Surrogate-model predictions

Compound & Space group & Case & Method & Remark & Result \\
\hline
sapphire (Al2O3) & - & nearest-neighbor pair of a Re_Al substitution and substitutional Hf on the Al sublattice & ML-HSE06 & - & binding energy when E_F lies at mid-gap 0.01 eV \\
3C-SiC & F-43m & magnesium atom occupying a carbon site paired with a Mn_C substitution & surrogate HSE06 & - & binding energy, neutral complex from neutral partners 1.73 eV \\
polar orthorhombic HfO2 & - & W on Hf's site next to a vacancy of O & ML-predicted HSE06 & - & binding energy evaluated at the host's own trapped hole's level -0.22 eV \\
bixbyite In2O3 & Ia-3 & Ca_In-Si_In complex & estimated HSE06 & shallow levels aren't counted & E_C − ε(+1/0) 1.9 eV \\
wurtzite AlN & - & C occupying one N site adjacent to one Sn atom in place of a host Al atom & surrogate HSE06 & shallow levels aren't counted & thermodynamic charge transition level (0/-2) from the valence band 5.26 eV \\
silicon & - & nearest-neighbour configuration of Pt at a site normally held by Si and the Ag-on-Si substitution & surrogate HSE06 & - & binding energy when E_F lies at mid-gap 1.54 eV \\